Estimated by a model fitted to DFT

Si, Pt–Nb complex (PtSi–NbSi) by surrogate HSE06 => association energy for Nb_Si^+ + Pt_Si^- ⇌ (Nb_Si–Pt_Si)^0 (> 0 is attractive) 1 eV
m-HfO2, C–B complex (CO–BHf) by ML-predicted HSE06 => association energy for n-type limit, E_F = E_c (> 0 is attractive) -0.08 eV
wurtzite GaN (space group P63mc), vacancy of N next to interstitial Co by surrogate HSE06 => association energy for n-type limit, E_F = E_c (> 0 is attractive) 2.08 eV